Machine-learning estimates, not calculations

[ML-predicted HSE06] polar orthorhombic HfO2, Cu atom at an interstitial site beside substitutional Si on the O sublattice (remark: shallow levels aren't counted): +3/+1 ionization level above the VBM = 2.74 eV
[ML-predicted HSE06] 4H-SiC, sulfur on the silicon site next to titanium on the silicon site (remark: shallow levels aren't counted): +1/0 charge-state transition energy above the VBM = 2.19 eV